Estimated by a model fitted to DFT

formula; functional; remark; interfacial work of separation [J/m2]
Fd-3m LaRu2(111) on Pbcn Mo2C(010); ML-r²SCAN+rVV10; -; 3.8
BaNbO3(100) grown on GaAs(100); ML-r²SCAN+rVV10; this method failed a lab check: work of separation; 1.5
Hf3AlN(001) grown on Pd2Ge(11-21); ML-r²SCAN+rVV10; -; 3.5
TaNi2(001) grown on SrMg2Bi2(10-11); ML-r²SCAN+rVV10; this method failed a lab check: work of separation; 1.8
ZrSi2(010) grown on CdP2(100); ML-r²SCAN+rVV10; this method failed a lab check: work of separation; 1.7
Y2BiO2(103) grown on CaO2(001); ML-r²SCAN+rVV10; this method failed a lab check: work of separation; 1.6
NaHoS2(10-14) grown on KO(110); ML-r²SCAN+rVV10; -; 0.7
TaN(10-11) [P-62m] grown on Nb5N6(10-10); ML-r²SCAN+rVV10; -; 3.7
Ag(001) on V2C(111) (ζ-Fe2N structure); ML-r²SCAN+rVV10; this method has passed no lab check, and failed one on pairs that react; 2.5
V2GaC(0001) grown on LaRh2(100); ML-r²SCAN+rVV10; -; 3.9
Cmmm Ta5B6(010) on Cmcm Zr3AlN(001); ML-r²SCAN+rVV10; -; 4
NiF2(100) grown on LiNbO3(11-20); ML-r²SCAN+rVV10; -; 2